compound & symmetry & functional & result \\
\hline
hexagonal Nb4HfO8 & P63/mmc, #194 & ML-r²SCAN & reflectance below the gap 0.244 \\
monoclinic ZnCa2Ge & P21/m, #11 & ML-r²SCAN & resistivity times mean free path 330 ×10⁻¹⁶ Ω m² \\